Estimated by a model fitted to DFT

At the ML-estimated HSE06 level, Fe in place of one Al atom paired with Ti at an Al site in α-Al2O3 (R-3c) shows a binding energy, neutral complex from neutral partners of 0.62 eV.

According to ML-HSE06, substitutional Hf on the Si site as a nearest neighbour of Ga on the Hf sublattice in zircon-type HfSiO4 has a binding energy (positive if they attract) (Ga_Hf(0) + Hf_Si(+1) → Ga_Hf–Hf_Si(+1)) of 1.2 eV.

At the ML-HSE06 level, the first-neighbour pair formed by substitutional Si on the Zn site and one Zr atom in place of a host Zn atom in wurtzite ZnO (P63mc) shows a binding energy of the +4 complex of -1.65 eV.

According to estimated HSE06, one N atom in place of a host S atom immediately neighbouring the Mg_W substitutional defect in tungstenite (WS2) (P63/mmc) has a neutral-state association energy of 0.59 eV.

At the ML-predicted HSE06 level, a complex of manganese replacing a silicon atom and the carbon vacancy in 4H-SiC (remark: shallow levels aren't counted) shows a transition level below conduction band (-1/-2) of 0.4 eV.

According to surrogate HSE06, the Cd_Ga-V_Sb pair in zinc-blende GaSb has a pair binding energy at total charge +2 of 0.89 eV.

At the surrogate HSE06 level, Al on Hf's site next to interstitial Cr in polar orthorhombic HfO2 shows a binding energy (positive if they attract) (Fermi level at the host's own trapped hole's level) of 1.32 eV.

At the surrogate r2SCAN level, interstitial C diffusion in In2O3 (Ia-3) (bixbyite, charge 0) shows a long-range migration barrier of 2.07 eV.

According to ML-r2SCAN, migration of interstitial Sc in TiO2 (P42/mnm) (rutile, charge +3) has a long-range migration barrier of 1 eV.

At the ML-HSE06 level, the N_Se substitutional defect with one Fe atom in an interstitial position as its nearest neighbour in zinc-blende ZnSe (remark: shallow levels aren't counted) shows a position of the +1/0 level above the VBM of 1.13 eV.

At the ML-HSE06 level, a nearest-neighbor pair of Si at a La site and substitutional Al on the La sublattice in hexagonal La2O3 (remark: shallow levels aren't counted) shows a (+1/-1) level measured from the valence band maximum of 4.65 eV.

According to ML-predicted HSE06, the B_Ga-Ni_i complex in zinc-blende GaAs (remark: shallow levels aren't counted) has a CBM-referenced depth of ε(+1/0) of 1.15 eV.

According to surrogate r2SCAN, the 0 state of Ar interstitial in HfZrO4 (ordered ferroelectric) has a migration enthalpy of 1.54 eV.

According to ML-predicted HSE06, Mn at a site normally held by Si with Ge occupying one Si site as its nearest neighbour in β-Si3N4 (remark: shallow levels aren't counted) has a transition level for -1/-2 relative to the VBM of 3.34 eV.

According to ML-estimated HSE06, the Be_Si-C_i pair in Si-I (remark: shallow levels aren't counted) has a 0/-1 level below the conduction band minimum of 0.54 eV.

At the ML-predicted HSE06 level, interstitial Be and Lu substituting for Ca on neighbouring sites in fluorite CaF2 (remark: shallow levels aren't counted) shows a thermodynamic +3/+1 level above the valence band of 5.9 eV.

According to ML-estimated HSE06, the Al_C-Ba_C complex in cubic diamond (C) has a binding energy (positive if they attract) (between neutral defects) of 4.87 eV.

At the ML-predicted HSE06 level, the Mn_i defect with the C interstitial as its nearest neighbour in monoclinic ZrO2 (P21/c) shows a neutral-state association energy of 1.49 eV.

According to ML-predicted HSE06, a complex of S substituting for O and interstitial Cu in β-Ga2O3 has a binding energy (attraction positive) for S_O(0) + Cu_i(-1) → S_O–Cu_i(-1) of 0.43 eV.

According to surrogate HSE06, a vacancy of Ge next to interstitial Cr in quartz-type GeO2 has a binding energy (positive if they attract) (v_Ge(-2) + Cr_i(0) → v_Ge–Cr_i(-2)) of 5.45 eV.

According to ML-estimated HSE06, the Ga-on-Al substitution adjacent to an interstitial H atom in wurtzite AlN (P63mc) has a charge-conserving binding energy for Ga_Al(0) + H_i(+1) → Ga_Al–H_i(+1) of 0.16 eV.

At the surrogate HSE06 level, interstitial F next to interstitial O in rock-salt MgO shows a binding energy of the 0 complex of 0.76 eV.

According to estimated HSE06, the Cr_i-O_i pair in diamond-cubic Ge has a pair binding energy (Cr_i(+1) + O_i(0) → Cr_i–O_i(+1)) of 0.55 eV.

According to ML-estimated HSE06, interstitial F next to interstitial Na in ZB InP has a charge-conserving binding energy for F_i(-1) + Na_i(+1) → F_i–Na_i(0) of 0.55 eV.